Within ML-r2SCAN, Pt₄InTiZrO₁₂ (P3̄1c) is found to have a zero-point vibrational energy (ZPVE) of 68.0 meV per atom.

Cu₆CrTiTe₄Se₅ (P31m) was studied in ML-r²SCAN+rVV10, where its zero-point vibrational energy (ZPVE) equals 27.5 meV per atom.

Ca2YFeO5 (P21/c) was studied in ML-r²SCAN+U, where its zero-point vibrational energy (ZPVE) equals 57.7 meV per atom.

Within ML-r2SCAN, Ni₈Mn (I4/mmm) is found to have a zero-point vibrational energy (ZPVE) of 39.6 meV per atom.

Gd₂NaHO₃ (Ibca) was studied in ML-r2SCAN, where its zero-point vibrational energy (ZPVE) equals 68.5 meV per atom.

PaNaRb₂S₄ (P2/m) was studied in ML-r²SCAN+rVV10, where its zero-point vibrational energy (ZPVE) equals 29.1 meV per atom.

C₅H₈N₂O₅ (P1̄) was studied in ML-r²SCAN+rVV10, where its zero-point vibrational energy (ZPVE) equals 208 meV per atom.

BaCuCO₃Cl₂ (Pbcm) was studied in ML-r2SCAN, where its zero-point vibrational energy (ZPVE) equals 72.4 meV per atom.

Within ML-r2SCAN, Sr2Cu2MnO2Te2 (I4/mmm) is found to have a zero-point vibrational energy (ZPVE) of 30.0 meV per atom.

Ni2SiO4 (Fd-3m) was studied in ML-r²SCAN+U, where its zero-point vibrational energy (ZPVE) equals 82 meV per atom.

ordered RbBaSb₀.₅P₀.₅ (Cmm2) was studied in ML-r²SCAN+rVV10, where its zero-point vibrational energy (ZPVE) equals 16.6 meV per atom.

WNaF₆ (C2/c) was studied in ML-r²SCAN+U+rVV10, where its zero-point vibrational energy (ZPVE) equals 50.1 meV per atom.

Within ML-r²SCAN+rVV10, PSSe (C2/m) is found to have a zero-point vibrational energy (ZPVE) of 39.0 meV per atom.

Within ML-r2SCAN, Au₂CaF₈ (I422) is found to have a zero-point vibrational energy (ZPVE) of 50.9 meV per atom.

HfAl₃BMoW (Fmmm) was studied in ML-r2SCAN, where its zero-point vibrational energy (ZPVE) equals 50.2 meV per atom.

Al₂Te₅ (Cc) was studied in ML-r²SCAN+rVV10, where its zero-point vibrational energy (ZPVE) equals 26.8 meV per atom.

Li₂KAsBr₆ (R3̄) was studied in ML-r²SCAN+rVV10, where its zero-point vibrational energy (ZPVE) equals 23.9 meV per atom.

MnBa₂F₇ (C2/m) was studied in ML-r²SCAN+U, where its zero-point vibrational energy (ZPVE) equals 43.7 meV per atom.

Within ML-r2SCAN, AgCu₄P₈ (I4₁/a) is found to have a zero-point vibrational energy (ZPVE) of 45.0 meV per atom.

Within ML-r²SCAN+rVV10, Sb₂Si₁₅As₁₆S₁₅ (P1) is found to have a zero-point vibrational energy (ZPVE) of 45.9 meV per atom.

yttrium monotelluride (YTe) (P6₃/mmc) was studied in ML-r2SCAN, where its zero-point vibrational energy (ZPVE) equals 21.7 meV per atom.

Within ML-r²SCAN+rVV10, Zn₃Y₆Te₁₄S₂ (Imm2) is found to have a zero-point vibrational energy (ZPVE) of 22.4 meV per atom.

FeCr(BO3)2 (R-3) was studied in ML-r²SCAN+U, where its zero-point vibrational energy (ZPVE) equals 104 meV per atom.

VTaSr₂S₆ (I4/m) was studied in ML-r²SCAN+U, where its zero-point vibrational energy (ZPVE) equals 35.4 meV per atom.